{"compound": "PdTe2 contact to MoSe2 monolayer", "method": "ML-r2SCAN+rVV10 with HSE06 band edges", "remark": "this method failed a lab check", "n-SBH [eV]": 0.9}
{"compound": "monolayer α-In2Se3 (tetrahedral In down) on Bi(0001)", "method": "ML-r2SCAN+rVV10 with HSE06 band edges", "remark": "this method failed a lab check", "n-SBH [eV]": 0.3}